Please note that all values here are machine-learned estimates of the indicated method's results, not actual calculations or measurements. Some random noise has been added.

In the case of interstitial Na as a nearest neighbour of one Cr atom in an interstitial position in α-Al2O3, the binding energy (separated minus paired, all defects neutral) from ML-estimated HSE06 is 0.3 eV.
The table lists the ML-estimated r2SCAN relaxed adhesion energy (work per area to split the interface, minimized over which surface keeps the impurity) for the Pd(001)/Si3N4(0001) (β-silicon nitride structure) interface after the addition of an amount of Ti equivalent to 0.30 ML (remark: not checked against measurements) as 2.0 J/m².
When substitutional Mg on the Si site at the buried interface of amorphous Sc0.9Hf0.1O1.55-covered Si(001) (remark: an idealized interface; a learned potential made the glass) is treated with ML-estimated r2SCAN, the best-site segregation energy is -2.14 eV.
In the ML-estimated r2SCAN description of an overlayer of TiN(001) on ilmenite-type ZnTiO3(10-14) with O at a dose of 1.4e15 cm^-2 at the buried interface (remark: not checked against measurements), the relaxed work of separation is 0.2 J/m².
The association energy (energy released on pairing, with all species neutral) that ML-estimated HSE06 assigns to Cd occupying one Si site next to Te on the Si sublattice in silicon is 2.8 eV.
If you need the relaxed adhesion energy (work per area to split the interface, minimized over which surface keeps the impurity) for the interface between Sn(100) and YB6(111) (calcium hexaboride structure) containing S at 0.42 monolayer coverage (remark: this method has passed no lab check, and failed one on pairs that react), ML-estimated r2SCAN+rVV10 gives 0.5 J/m².
ML-estimated HSE06 predicts the binding energy (neutral pair relative to its separate neutral parts, positive if bound) for an empty Si lattice site with substitutional Ni on the Ge site as its nearest neighbour in SiGe, ordered as zinc blende (the real alloy is random) to be 1.6 eV.
This section concerns an interface between V and SiGe(110) containing an interstitial B atom (remark: an idealized interface), whose segregation energy (negative when the best interface site is more stable than a site inside the semiconductor) in ML-estimated r2SCAN is -3.51 eV.
System: Ag occupying one Si site paired with substitutional S at nearest-neighbour distance in Si (Fd-3m); functional: ML-estimated HSE06; binding energy (drop in energy from two distant neutral defects to one neutral pair): 2.7 eV.
If you need the impurity-modified work of separation for aluminium diboride-type ScB2(10-11) coated with Au(001), with O at a coverage of 0.75 ML at the boundary (remark: not checked against measurements), ML-estimated r2SCAN gives 0.33 J/m2.
In this work, the neutral complex binding energy for N on a host lattice site in the first coordination shell of a single Mn interstitial in Si at the ML-estimated HSE06 level is 1.54 eV.
For a system consisting of the first-neighbour pair formed by the Ni interstitial and an interstitial Cr atom in SiGe, ordered as zinc blende (the real alloy is random), the ML-estimated HSE06 pair binding strength (energy by which the neutral pair lies below its separate neutral constituents) is 0.8 eV.
The interface segregation energy that ML-estimated r2SCAN assigns to one Te atom in place of a host Si atom at the boundary between Si(110) and a film of TaV2 (remark: an idealized interface) is about -1.9 eV.
The ML-estimated HSE06 value of the neutral-state binding energy for the nearest-neighbour configuration of an extra Co atom between lattice sites and Au at an interstitial site in Ge (Fd-3m) is 0.6 eV.
The short answer is that the ML-estimated r2SCAN+rVV10 relaxed separation work (lower of the values for leaving the impurity on the film or on the substrate) for the Os(0001)/β-YF3-type YF3(001) junction incorporating S at 12.6 atoms per nm² (remark: this method failed a lab check: a work of adhesion's change between two substrates) is 0.41 J/m2.
